Machine-learning estimates, not calculations

1. CuZn(110) on BeAl2O4(100) (olivine structure): ML-estimated r²SCAN+rVV10 (remark: this method failed a lab check: a work of adhesion's change between two substrates) interfacial work of separation 1.31 J/m2